Formula & Space group & Method & Mean electron mass [electron masses] \\
\hline
cubic K$_{4}$MgPu$_{3}$O$_{12}$ & Im$\bar{3}$m & ML-r²SCAN+U & 3 \\
orthorhombic KPbIF$_{2}$ & Cmcm & ML-r2SCAN & 0.6 \\
Mg6TiCuSi2O14 & P2/c & ML-r2SCAN & 9 \\
triclinic BaSr$_{2}$PtO$_{4}$ & P1 & ML-r²SCAN+rVV10 & 1.2 \\
KAg3Cl4 & I-42m & ML-r²SCAN+rVV10 & 0.4 \\
Ga2O2(SeO3) & C2/m & ML-r²SCAN+rVV10 & 0.8 \\
triclinic C$_{6}$H$_{10}$Cl$_{2}$HgN$_{2}$S$_{4}$ & P$\bar{1}$ & ML-r²SCAN+rVV10 & 3 \\
tetragonal LiGa(SCN)$_{4}$ & I$\bar{4}$ & ML-r2SCAN & 3 \\
monoclinic Si$_{4}$H$_{7}$BrO$_{4}$ & P2$_{1}$ & ML-r²SCAN+rVV10 & 1.3 \\
Ba2OS & Pnma & ML-r2SCAN & 0.6 \\
monoclinic MgSn$_{2}$Br$_{6}$ & C2/m & ML-r²SCAN+rVV10 & 0.6 \\
orthorhombic KAgCr$_{2}$O$_{7}$ & Pnma & ML-r2SCAN & 7 \\
triclinic YB$_{10}$N$_{4}$O$_{11}$ & P$\bar{1}$ & ML-r2SCAN & 6 \\
triclinic In$_{2}$(C$_{2}$O$_{4}$)(LaO$_{3}$)$_{2}$·4H$_{2}$O & P$\bar{1}$ & ML-r²SCAN+rVV10 & 0.6 \\
LiIn2PTe2 & I-4m2 & ML-r²SCAN+rVV10 & 0.14 \\
monoclinic Cu$_{2}$FeReO$_{6}$ & P2$_{1}$/c & ML-r²SCAN+U & 1.6 \\